Estimates from a network trained on simulations for materials that may not exist:

ML-r2SCAN+rVV10 predicts that a Ga (010) contact to 1L HfS2 has an energy per unit area to separate the interface into unrelaxed slabs of 0.63 J m⁻².